Machine-learning estimates for possibly hypothetical materials:

We ran ML-HSE06 on BiS2Sc4 [Cmcm, orthorhombic] and found that its estimated band gap E_g is 0.00 eV. We ran ML-HSE06 on Bi16Lu15O48Re [P1, triclinic] and found that its estimated band gap E_g is 1.84 eV. We ran ML-G0W0 with spin-orbit coupling on ThZr3O8 [P-42m] and found that its estimated band gap E_g is 6.06 eV. When Bi3Cd4F17 [P1, triclinic] is calculated with ML-HSE06, the estimated band gap E_g is 5.87 eV. We ran ML-HSE06 on Cs2KTeF [Imma] and found that its estimated band gap E_g is 3.03 eV. We ran ML-GW (G₀W₀@r2SCAN) on NiTeMo2O10 [P2/c] and found that its estimated band gap E_g is 3.23 eV. We ran ML-DD-RSH-CAM with spin-orbit coupling on Rb2HgSe2 [Ibam] and found that its estimated band gap E_g is 3.08 eV. We ran ML-DD-r2SCANH with spin-orbit coupling on BaTeO3 (barium tellurite) [P21/c, monoclinic] and found that its estimated band gap E_g is 6.06 eV.